Estimated by a model fitted to DFT

compound & space group & system & functional & migration barrier [eV] \\
\hline
bixbyite yttrium sesquioxide & - & V$_{\mathrm{O}}$-mediated As$_{\mathrm{O}}$ diffusion, q=+3 & ML-predicted HSE06 & 2.08 \\
θ-aluminum(III) oxide & - & interstitial Co (Co$_{\mathrm{i}}$) diffusion, q=+2 & ML-HSE06 & 0.41 \\
YF3 & Pnma & Pt migration by the interstitial mechanism, orthorhombic, charge +2 & surrogate r²SCAN & 1.98 \\
wurtzite beryllium monoxide & - & interstitial Ga (Ga$_{\mathrm{i}}$) diffusion, q=+3 & ML-r²SCAN & 1.7 \\
4H-carborundum & - & V$_{\mathrm{Si}}$-mediated As$_{\mathrm{Si}}$ diffusion, q=-1 & surrogate HSE06 & 4.23 \\
zircon-type ZrSiO$_{4}$ & - & interstitial Se (Se$_{\mathrm{i}}$) diffusion, q=+1 & ML-r²SCAN & 0.57 \\
ZnSe (zinc monoselenide) & - & V$_{\mathrm{Se}}$-mediated S$_{\mathrm{Se}}$ diffusion, q=+2 & ML-predicted HSE06 & 1.57 \\
CdTe (cadmium(II) telluride) & - & V$_{\mathrm{Cd}}$-mediated Sn$_{\mathrm{Cd}}$ diffusion, q=0 & surrogate r²SCAN & 1.38 \\
GaN (gallium mononitride) & - & V$_{\mathrm{Ga}}$-mediated Nb$_{\mathrm{Ga}}$ diffusion, q=-2 & surrogate HSE06 & 2.51 \\
C & Fd-3m & Si migration by the vacancy mechanism, diamond-cubic, on C's site, paired with a vacancy of C, charge 0 & estimated r²SCAN & 8.11 \\
ZrO2 & P21/c & Ga migration by the interstitial mechanism, monoclinic, charge -1 & surrogate r²SCAN & 2.16 \\
ordered ferroelectric hafnium zirconate & - & interstitial Ag (Ag$_{\mathrm{i}}$) diffusion, q=0 & ML-r²SCAN & 1.11 \\